These calculated values have been blurred a little, so none is exact

Within approximate HSE06, In on Hf's site next to interstitial Cu in monoclinic HfO2 (space group P21/c) (remark: the host may rearrange around In_Hf–Cu_i(-2)) is found to have a binding energy (positive if they attract) (In_Hf(-1) + Cu_i(-1) → In_Hf–Cu_i(-2)) of 0.14 eV.

Within approximate HSE06, the complex formed by aluminum-site gallium and aluminum-site lanthanum in alpha-Al2O3 (space group R-3c, no. 167) is found to have a binding energy (positive if they attract) (Fermi level at the valence band's top) of -0.08 eV.

The complex formed by sulfur-site nitrogen and a tungsten vacancy in 2H-WS2 was studied in approximate HSE06, where its binding energy (positive if they attract) (N_S(0) + v_W(0) → N_S–v_W(0)) equals 0.5 eV.

The complex formed by nitrogen-site fluorine and a gallium vacancy in GaN was studied in approximate HSE06, where its binding energy (positive if they attract) (between neutral defects) equals 5.63 eV.

Si on Sc's site next to Si on Sc's site in cubic Sc2O3 (space group Ia-3) was studied in approximate HSE06, where its binding energy (positive if they attract) (Si_Sc(+1) + Si_Sc(+1) + h⁺ → Si_Sc–Si_Sc(+3)) equals 0.67 eV.

Within approximate HSE06, P on Si's site next to a vacancy of Si in alpha-quartz SiO2 (space group P3221) (remark: P_Si–v_Si(-3) may not be converged; v_Si(-4) may not be converged) is found to have a binding energy (positive if they attract) (P_Si(+1) + v_Si(-4) → P_Si–v_Si(-3)) of 4.29 eV.

The complex formed by substitutional phosphorus and substitutional zinc in Si was studied in approximate HSE06, where its binding energy (positive if they attract) (P_Si(+1) + Zn_Si(-1) → P_Si–Zn_Si(0)) equals 0.67 eV.

The complex formed by silicon-site arsenic and silicon-site magnesium in 4H-SiC was studied in approximate HSE06, where its binding energy (positive if they attract) (As_Si(+1) + Mg_Si(0) → As_Si–Mg_Si(+1)) equals 0.16 eV.

Within approximate HSE06, the complex formed by nitrogen on the oxygen site and nitrogen on the oxygen site in Si2N2O (space group Cmc21, no. 36) is found to have a binding energy (positive if they attract) (N_O(0) + N_O(+1) → N_O–N_O(+1)) of 1.87 eV.

Within approximate HSE06, C on O's site next to interstitial F in monoclinic ZrO2 (space group P21/c) (remark: C_O–F_i(0) can rearrange into a lower defect; the host may rearrange around C_O–F_i(0); C_O–F_i can rearrange into a lower defect; F_i can rearrange into a lower defect) is found to have a binding energy (positive if they attract) (C_O(+1) + F_i(-1) → C_O–F_i(0)) of 1.88 eV.

The complex formed by germanium-site arsenic and an oxygen vacancy in rutile GeO2 was studied in approximate HSE06, where its binding energy (positive if they attract) (Fermi level at the valence band's top) equals -0.78 eV.

Within approximate HSE06, Be on Al's site next to a vacancy of N in wurtzite AlN (space group P63mc) is found to have a binding energy (positive if they attract) (Be_Al(0) + v_N(+2) → Be_Al–v_N(+2)) of 2.45 eV.